yttrium gold sulfide YAuS2 (Pmn21) by ML-r2SCAN and r2SCAN+rVV10 => ion-clamped dielectric constant 7.11
InAs1−xPx (x = 0.625)–In0.75Al0.25As0.9375P0.0625 heterointerface on a (001) InP substrate by ML-HSE06+SOC (remark: this method failed a lab check) => band offset CBM(In0.75Al0.25As0.9375P0.0625) − CBM(InAs0.375P0.625) 0.08 eV
monolayer arsenene on HfN(100) by ML-r2SCAN+rVV10 with HSE06 band edges (remark: this method failed a lab check) => Schottky barrier to the conduction band 0.44 eV
ordered FeSn0.5Ge0.5 (P3m1), (11-20) slab by ML-RPBE => H adsorption energy (RPBE) -0.34 eV
manganese platinum iodide MnPt2I6 (Pbcn) by ML-r2SCAN+U => bulk modulus 14.0 GPa
SiO2/HfO2 (amorphous, oxide dipole layer with Lu/Sc = 75/25) by ML-r²SCAN (remark: a learned potential made the glass; this method failed a lab check; the HfO2 is largely crystalline) => threshold-voltage change (ΔV_TH) -0.216 V
C12H14Cl4AgF2P2 (P21/c) by ML-r2SCAN+rVV10 => electron band mass 4.7 m₀
nickel ditelluride–monolayer molybdenum ditelluride interface by ML-r2SCAN+rVV10 with HSE06 band edges (remark: this method failed a lab check) => Schottky barrier to the conduction band 0.74 eV
In0.625Al0.375As0.75Sb0.25–InxAl1−xP (x = 0.875) heterointerface on a (001) In0.75Al0.25As substrate by ML-HSE06+SOC (remark: this method failed a lab check) => band offset VBM(In0.625Al0.375As0.75Sb0.25) − VBM(In0.875Al0.125P) 0.51 eV
ordered MgTe0.25Se0.75 (R3m), Te self-interstitial, optimal growth conditions for forming the defect by ML-r2SCAN+rVV10 with HSE06 band edges (remark: further charges may be stable) => midgap formation energy 2.19 eV
Na-Ir-Ga compound NaIrGa6 (P4/mmm) by ML-r²SCAN => modulus of rigidity 26.3 GPa
NSe5 (P21/m) by ML-r²SCAN => bulk modulus 12.2 GPa